ML-r2SCAN+rVV10 predicts that the (120) surface of CdBeTe2 (space group Pna21) (from the bulk band edges) has an ionization energy of 5.4 eV. ML-r2SCAN meta-GGA predicts that amorphous Zn43Ga43Sn14 oxide (remark: a learned potential made the glass) has a static dielectric constant of 13. an ML model of the study of a defect (r2SCAN+rVV10, against HSE06's band edges) predicts that interstitial H in CaMnSb2As2F24 (space group P2_1/m) (remark: further charges may be stable) has a defect's formation energy in mid-gap, under the growth that favours it of 0.6 eV. ML-r2SCAN meta-GGA gives the (211) surface of Ca3IrSe (space group Pm-3m) a work function of 2.6 eV. an ML model of a learned potential gives amorphous Mg74Al19Sc7 oxide a density of 3.0 g/cm³. ML-HSE06 + SOC predicts that the AlGaN (68.75% Al)/In0.0625Al0.1875Ga0.75N interface, pseudomorphic on GaN(10−10) (remark: this method failed a lab check) has an electron barrier from the first layer into the second of -0.7 eV. ML-r2SCAN+rVV10 gives a-Ge-As-Se (27 at.% As and 21 at.% Se, balance Ge) (remark: a learned potential made the glass) a Young's modulus of 47 GPa. an ML model of the study of adsorption in HSE06 (starting from r2SCAN's structures) predicts that the (10-11) surface of Ca3GaN3 (space group P63/m) has an adsorption energy of H by HSE06 of -1.0 eV. ML-r2SCAN with HSE06 band edges predicts that CuZn on CdSe(0001) (remark: this method failed a lab check) has an electron barrier of -0.1 eV. ML-DFT (PBEsol) predicts that Sc6RhIn5 intermetallic (space group Cmmm) has a bulk modulus of 80 GPa. ML-r2SCAN meta-GGA predicts that the O-terminated diamond(001)–HfGa3 interface has an interface energy of -3.5 J/m². ML-r2SCAN meta-GGA gives a (110) slab of calcium bromide (CaBr2) (space group P4_2/mnm) an ionization energy of 7.4 eV. ML-r2SCAN+rVV10 with HSE06 band edges gives I-42d CuGaTe2(110) grown on P-4m2 Ga2AsP(112) [zincblende (110)] a valence offset (film less substrate) of 0.3 eV. ML-r2SCAN with HSE06's shift gives amorphous silicon potassium sodium lithium oxide (K/(Si+K+Na+Li) = 0.19, Na/(Si+K+Na+Li) = 0.12, Li/(Si+K+Na+Li) = 0.07) (remark: a learned potential made the glass; this method failed a lab check) a predicted Tauc gap of 5.9 eV. ML-r2SCAN meta-GGA gives amorphous Cu-Al alloy (18 at.% Al, balance Cu) (remark: a learned potential made the glass; the modulus is about 15% above a fully relaxed glass's) a Young's modulus of 97 GPa. ML-r2SCAN+rVV10 gives the Pb2Ga2S5 bilayer (remark: this method failed a lab check) a work of separation of 0.35 J/m².